Machine-learning estimates, not calculations

- polar orthorhombic HfO2, first-neighbour pair formed by a single Zr atom replacing Hf and the W-on-Hf substitution: ML-predicted HSE06 (remark: shallow levels aren't counted) transition level for -4/-6 relative to the VBM 5.86 eV